Learned estimates of DFT results for possibly hypothetical materials (not calculations)

ordered Mg0.25Zn0.75O (space group Pm-3m, No. 221) was studied in ML-r2SCAN+rVV10, averaged at 300 K, where its mean hole effective mass mh* equals 1.02 m_e.
Within ML-r2SCAN+rVV10, CsKPtSe2 (space group Imm2) is found to have a valence-band hole effective mass of 1.27 m_e.
K3GaNi7I3O21 (space group R3, No. 146) was studied in ML-r2SCAN+U, where its valence-band hole effective mass equals 15.7 m_e.
Within ML-r2SCAN+rVV10, MgGa2Cl8 (space group P1, No. 1) is found to have a valence-band hole effective mass of 7.6 m_e.
Ge3Se2Br2 (space group C2/m, No. 12) was studied in ML-r2SCAN+rVV10, where its valence-band hole effective mass equals 0.42 m_e.
Within ML-HSE06 with spin-orbit coupling where it matters, averaged at 300 K, over all directions, LaBi3O6 (space group C2/c) is found to have a ⟨mh*⟩ (HSE06) of 2.77 m_e.
Within ML-r²SCAN, ordered Cs0.25K0.75H (space group I4/mmm, No. 139) is found to have a valence-band hole effective mass of 1.19 m_e.
Within ML-r2SCAN+rVV10, Nb3Se5Cl7 (space group P2_1/m, No. 11) is found to have a valence-band hole effective mass of 3.21 m_e.
Within ML-r2SCAN+U+rVV10, Fe2Ag2MoI11 (space group R3m) is found to have a valence-band hole effective mass of 1.73 m_e.
Within ML-r2SCAN+U, Cs6FeO4 (space group P42/nmc) is found to have a valence-band hole effective mass of 10.6 m_e.
Within ML-r2SCAN+rVV10, CsCdInCl6 (space group P312) is found to have a valence-band hole effective mass of 11.3 m_e.
Within ML-r2SCAN+rVV10, Ho2O2(SO4) (space group C2/c, No. 15) is found to have a valence-band hole effective mass of 2.53 m_e.